Predictions of a model fitted to DFT for known or invented materials

Q: What does ML-r2SCAN+rVV10 give for amorphous germanium-tellurium-sulfur (31 at.% Ge, 46 at.% Te and 23 at.% S) (remark: a learned potential made the glass)?
A: The density is 4.6 g/cm³.

Q: What does ML-r2SCAN give for Cu3(As2O7)2 (space group I222)?
A: The shear modulus is 26 GPa.

Q: What does ML-r2SCAN with HSE06's shift give for a-Ge<sub>32.2</sub>Al<sub>1.3</sub>O<sub>66.4</sub> (remark: a learned potential made the glass; this method failed a lab check)?
A: The estimated Tauc gap is 4.9 eV.

Q: What does ML-r2SCAN give for cubic Ba<sub>4</sub>Al<sub>23</sub> (space group Pm-3n)?
A: The formation energy is -0.2 eV/atom.